Machine-learning estimates, not calculations

Q: What does estimated r2SCAN+rVV10 give for Pm-3m Pd3Sn(110) on R-3m Sr2NBr(0001) (remark: this method failed a lab check: work of separation)?
A: The work of separation is 0.66 J/m².